SnRh4Sc5 (P4/mmm), (101) face by ML-r²SCAN => work function φ 3.6 eV
InSiPS (Pmn2_1) by ML-r2SCAN and r2SCAN+rVV10 => static dielectric constant κ 13